Estimates, from a fitted model

# ML-estimated thermal conductivity [W/mK]; ML-estimated highest phonon frequency [wavenumbers]; ML-estimated Debye temperature [K]
Se3 Sn1 = 1.5 253 180
CuCr0.83Sn1.17S4 = 1.3 378 300
Zr0.85Hf0.15Br3.1 = 0.9 271 150
K3 La9 Lu2 Se18 = 0.9 222 210
Nd0.03Yb0.97VO4 = 4.1 910 420
Ba2IBr3 = 0.78 123 160
Ba3 Ir2 O7 = 2.3 649 300
Ba0.91Sr0.09F2 = 3.7 292 290